Learned estimates of DFT results for known or invented materials (not first-principles results).

We ran ML-r²SCAN on Sr2NiScPO3 [P4/nmm] and found that its formation energy is -2.62 eV per atom.
We ran ML-HSE on SrBeSi2S6 [I4/mcm] and found that its ε∞ is 4.33.